Estimates, from a fitted model

Columns: ML-estimated modulus of compression [GPa]; ML-estimated total thermal conductivity [W/(m K)]
samarium tritelluride (SmTe₃) = 45.0 23.1
Ca₀.₁₅Cd₀.₈₅O = 134 3.47
Ba2Al = 17.0 1.61
BiSe2 = 34.5 1.05
VZnAgO4 = 85 1.20
Fe₁.₇₅Ru₀.₂₅P = 187 3.63
Ti2AlHf0.55N0.45 = 140 10.8
CeSn = 58 5.2
Ca₄MgPt₃ = 66 51
samarium orthoantimonate (SmSbO₄) = 157 5.2
CdPt = 154 156
KCoH₃ = 32.5 10.2
cesium ozonide (CsO₃) = 15.9 0.85
FeGe(SH)₆ = 24.0 1.60
Sr₂Y₀.₃Lu₀.₇Cu₃O₆.₈₅ = 119 4.92
Hf₈N₇ = 254 42.9